crystal & method & remark & dens. [g cm⁻³] \\
\hline
amorphous Na60Hf35B5 oxide & ML-r2SCAN+rVV10 & a learned potential made the glass & 5.5 \\
amorphous Zn72Y28 oxynitride with 31% N & ML-r2SCAN+rVV10 & a learned potential made the glass & 5.4 \\